Output of a DFT surrogate for materials that may not exist (not calculations):

With ML-r2SCAN, we obtain for neutral Vac_B in tetragonal Zr₆B₇Ga₁₆ (P4/m) (in the boron-rich limit) a defect formation enthalpy ΔH_f of 0.59 eV.
Calculations on C9H12Cl2GaN4 (P-1) with ML-r2SCAN+rVV10 yield an average electron effective mass of 8.9 m_e.
Calculations on the BaTiO₃/LaAl₀.₅Sc₀.₅O₃ heterojunction on a (001) NdGaO₃ substrate with an ML model of a dielectric-dependent hybrid+SOC (remark: this method failed a lab check) yield a valence band discontinuity ΔE_v (positive if higher in BaTiO₃) of 0.33 eV.
With ML-HSE06, we obtain for Sr12Gd3V2Bi7O35 (C2/c) an estimated band gap of 1.20 eV.
With ML-r2SCAN+rVV10 with HSE06 band edges, we obtain for TaMoN(001) on MgS(100) (remark: this method failed a lab check) a Φ_Bn of 0.62 eV.
With ML-r2SCAN+rVV10, we obtain for Ce(001) on top of Ti-terminated Ti₃SiC₂(0001) (remark: this method failed a lab check) a W_sep of 3.10 J m-2.
With ML-r2SCAN, we obtain for the TaSi₂/CdSe(0001) interface an interfacial energy σ of 1.45 J m-2.
With ML-DD-r2SCANH, we obtain for monoclinic RbBa₃P₂BrO₁₂ (P2₁) an estimated band gap of 7.10 eV.
Calculations on tetragonal CuBiSnSe₄ (I-4) with ML-r2SCAN, quasi-harmonic to first order yield a r²SCAN orientation-averaged coefficient of linear thermal expansion at 300 K of 12.7 ppm/°C.
Calculations on the (010) orthorhombic Mg₂Pt₅Ge surface (Cmmm) with ML-r2SCAN yield a WF of 4.84 eV.
Calculations on the Li₂S(111)/TiO₂(100) [P4₂/mnm] interface with ML-r2SCAN+rVV10 (remark: this method failed a lab check) yield a W_sep of 0.40 J m-2.
With ML-r2SCAN+rVV10, we obtain for the NiS(11-20)/YScO₃(001) interface (remark: this method failed a lab check) a W_sep of 1.38 J m-2.